The following values are all machine-learning estimates of the named functional's results, rather than calculations or measurements. Some random noise has been added.

Note that the ML-r2SCAN dopant segregation energy (positive if the dopant prefers the semiconductor interior to every interface site) for one Ga atom in place of a host Ge atom placed at the Nb-on-Ge(111) interface (remark: an idealized interface) is -0.5 eV.
The best-site segregation energy for Ge on a host lattice site located at the Si(001)/amorphous Y0.8Al0.2O1.5 boundary (remark: an idealized interface; a learned potential made the glass), according to ML-r2SCAN, is 0.05 eV.
ML-r2SCAN predicts the segregation energy per atom (most stable interface position minus a position inside the semiconductor) for the TiNi3 (relaxed from COD 1010452)/Si(111) interface with a substitutional Sn atom (remark: an idealized interface) to be -0.8 eV.
The energy of segregation (dopant at the optimal interface site minus dopant in the semiconductor) for Cl at an interstitial site at the Ge(110) face beneath a layer of NbIr3 (remark: an idealized interface), according to ML-r2SCAN, is -3.4 eV.
With exchange and correlation described by ML-r2SCAN, the interfacial segregation energy for one Ta atom in an interstitial position at the junction of PdSi and Si(110) (remark: an idealized interface) is about -1.8 eV.
Here the segregation energy (final minus initial energy as the dopant leaves the semiconductor interior for the best interface site) for an interface between Lu (hcp) and SiGe(110) containing the Mo_i defect (remark: an idealized interface) is given by ML-r2SCAN as -2.1 eV.
ML-r2SCAN predicts the segregation energy (negative when the best interface site is more stable than a site inside the semiconductor) for the Pt interstitial at the buried interface of amorphous SiO2-covered SiGe3(001) (remark: an idealized interface; a learned potential made the glass) to be about -1.0 eV.
ML-r2SCAN predicts the interfacial dopant segregation energy for one Sc atom in an interstitial position at an interface site in the WSi2 (MoSi2 type)/SiGe(110) stack (remark: an idealized interface) to be -2.21 eV.
Next is one Au atom in an interstitial position at the interface of Si(110) with an overlayer of Cd (remark: an idealized interface), where ML-r2SCAN puts the segregation energy (best interface site versus semiconductor bulk, negative values favour pile-up) at -2.5 eV.
For the Y/Ge(111) heterointerface hosting a single B interstitial (remark: an idealized interface), ML-r2SCAN gives the interface segregation energy (referenced to the dopant inside the semiconductor, negative if the best interface site attracts it) as -2.4 eV.
What does ML-r2SCAN give for the segregation energy (energy change on moving the dopant from inside the semiconductor to its most stable interface site) of Sn on a host lattice site at the interface of Y5Ge3 on Ge(111) (remark: an idealized interface)? about -0.20 eV.
Applied to interstitial B at the boundary between Si(110) and a film of NiGe (remark: an idealized interface), ML-r2SCAN gives the energy of segregation (dopant at the optimal interface site minus dopant in the semiconductor) as -3.2 eV.
For reference, the ML-r2SCAN energy of segregation (dopant at the optimal interface site minus dopant in the semiconductor) for S at a site normally held by Ge at the interface of Hf5Sn3 on Ge(001) (remark: an idealized interface) is -3.8 eV.
Within the ML-r2SCAN approximation, the dopant segregation energy for Se on the Ge sublattice at the interface of LaSi on Ge(110) (remark: an idealized interface) takes the value -3.14 eV.
ML-r2SCAN puts the segregation energy (negative when the best interface site is more stable than a site inside the semiconductor) for an interface between ZrMo2 and Si(001) containing the Ga-on-Si substitution (remark: an idealized interface) at -1.4 eV.
The energy of segregation (dopant at the optimal interface site minus dopant in the semiconductor) obtained with ML-r2SCAN for a single F interstitial at the interface that Ge(110) forms with YIn (remark: an idealized interface) is -2.61 eV.
The ML-r2SCAN best-site segregation energy (interface minus semiconductor interior) for the amorphous Lu0.8Ti0.2O1.6/Si(001) heterointerface hosting substitutional Sb on the Si site (remark: an idealized interface; a learned potential made the glass) is -0.5 eV.
Applied to the O interstitial at the interface of ScIr2 on SiGe(110) (remark: an idealized interface), ML-r2SCAN gives the segregation energy as -0.8 eV.
